ML estimates for materials that may not exist:

GeNiTa (No. 62), neutral Ge vacancy, Ge-rich by ML-r2SCAN => defect formation energy 2.72 eV
a-(Nb2O5)0.366(Ta2O5)0.203(TiO2)0.374(Ga2O3)0.057 by ML-r2SCAN+rVV10 (remark: a learned potential made the glass) => Young's modulus 83 GPa